Machine-learning estimates, not calculations

| Compound | Space group | Case | Method | Migration barrier [eV] |
|---|---|---|---|---|
| bixbyite scandium oxide | Ia-3, No. 206 | tantalum interstitial migration, +3 charge state | ML-r2SCAN meta-GGA | 2.34 |
| orthorhombic yttrium fluoride | Pnma, No. 62 | tungsten interstitial migration, +1 charge state | surrogate HSE06 hybrid DFT | 1.52 |